Surrogate-model predictions

rhombohedral PtCoO2(01-12)/tetragonal In(110) by ML-r2SCAN+rVV10 => work of separation 1.64 J/m²
rhombohedral BaGeF6(01-12)/tetragonal AlGaAs2(100) [zincblende (110)] by ML-r2SCAN+rVV10 => work of separation 0.6 J/m²
orthorhombic RuP2(010)/orthorhombic Al4CO4(110) by ML-r2SCAN+rVV10 => work of separation 1.07 J/m²
orthorhombic HfGe2(021)/cubic ZnTe(110) by ML-r2SCAN+rVV10 (remark: this method failed a lab check: work of separation) => work of separation 0.49 J/m²